RbCrGeSe3 (No. 5); ML-DFT-HSE06; estimated band-gap energy: 1.64 eV
crystalline ZnMo/ZrO2; ML-DFT-r2SCAN (remark: a learned potential made the glass; this method failed a lab check); effective work function: 3.90 eV
monolayer HfS2 on TiSe2; ML-r2SCAN+rVV10; Wad (unrelaxed): 0.26 J/m²
bilayer YTe2Se; ML-r2SCAN+rVV10 (remark: this method failed a lab check); work of separation: 0.387 J/m²
Pd3Pt8Au (P1); ML-r2SCAN+rVV10; enthalpy of formation: 0.01 eV atom⁻¹
Ca3NbN3 (No. 9); ML-DFT-r2SCAN; static dielectric constant ε0: 17.0
Pbcn CaNb2O6(100) on R-3m KNdTe2(10-14); ML-r2SCAN+rVV10 (remark: this method failed a lab check); work of separation: 0.76 J/m²
K3AlMo2O6(AsO4)2 (No. 2); ML-DFT-r2SCAN; static dielectric constant ε0: 8.7
InTi3P2 (No. 194), (10-11) slab; an ML model of the study of adsorption in HSE06+D4 (starting from r2SCAN's structures); HSE06-D4 adsorption energy of CO: -2.22 eV
TaTi2Al7Co3Cu3 (No. 47); ML-DFT-r2SCAN; ħω_p: 2.67 eV
Mo5Si3/GaN(000-1) metal-semiconductor junction; ML-r2SCAN with HSE06 band edges (remark: this method failed a lab check); electron Schottky barrier: 0.42 eV
Zr3Fe2Cu (P4/mmm), (102) surface; an ML model of the study of adsorption in HSE06 (starting from r2SCAN's structures); energy of oxygen adsorption with the Heyd–Scuseria–Ernzerhof (HSE06) functional: -2.80 eV
Ta8Sn7BiSb7As (Pmmm); ML-DFT-r2SCAN; K0: 118 GPa
YInZn (No. 82); ML-DFT-r2SCAN; electron-phonon resistivity at 300 K: 36.2 μΩ cm
RuGe2O4 (No. 135); ML-r2SCAN+rVV10; enthalpy of formation: -1.28 eV atom⁻¹
crystalline HfAlC2 on amorphous HfO2; ML-DFT-r2SCAN (remark: a learned potential made the glass; this method failed a lab check); effective work function: 3.63 eV
Sb(0001) deposited on Sn-terminated CaSnO3(010); ML-r2SCAN+rVV10 with HSE06 band edges; electron Schottky barrier: 1.44 eV
Au(111)/monolayer α-In2Se3 (octahedral In down) junction; ML-r2SCAN+rVV10 with HSE06 band edges (remark: this method failed a lab check); electron Schottky barrier: -0.43 eV
silicon boron oxynitride glass (Si0.68B0.32O1.315N0.35); ML-r2SCAN with HSE06's shift (remark: a learned potential made the glass; this method failed a lab check); estimated Tauc gap: 5.75 eV
GeSi2N4 (No. 9); ML-DFT-r2SCAN; static dielectric constant ε0: 8.3
YNiBi(110)/Pd3P2S8(0001) stack; ML-r2SCAN+rVV10 with HSE06 band edges; valence band lineup (YNiBi measured from Pd3P2S8): 1.86 eV
PtTi2AsTe2 (No. 166), (01-18) slab; ML-DFT-r2SCAN; E_vac − EF: 4.61 eV
film of Ba3As2O8(01-12) on Ca4P2O(001); ML-r2SCAN+rVV10 (remark: this method failed a lab check); work of separation: 0.78 J/m²
CdSe/In0.8125Ga0.1875As0.5P0.5 interface, (001) orientation, at the in-plane lattice constant of GaSb; ML-HSE06+SOC (remark: this method failed a lab check); valence band lineup (CdSe measured from In0.8125Ga0.1875As0.5P0.5): -0.71 eV
Mg4PoSe3 (C2/m); ML-r2SCAN+rVV10; estimated band-gap energy: 1.23 eV
Sn3CdS4 (No. 6); ML-DFT-HSE06; estimated band-gap energy: 1.30 eV
K3NaU3S8 (No. 166); ML-r2SCAN+rVV10; estimated band-gap energy: 0.40 eV
SrRu2B2 (No. 139); ML-DFT-r2SCAN; G: 48.3 GPa
Hf(0001) deposited on α-cristobalite-structured SiO2(101); ML-r2SCAN+rVV10 with HSE06 band edges; electron Schottky barrier: 3.05 eV
film of SrZrN2(10-14) on BaCu2Se2(001); ML-r2SCAN+rVV10 (remark: this method failed a lab check); work of separation: 1.43 J/m²
Te0.6Ge0.2Si0.17As0.03 glass; an ML model of a learned potential; density (d): 4.75 g cm⁻³
MgCd2Se2S (No. 36), point defect As_Se; an ML model of the study of a defect (r2SCAN+rVV10, against HSE06's band edges) (remark: further charges may be stable); mid-gap defect formation energy in the most favourable chemical-potential limit: 1.18 eV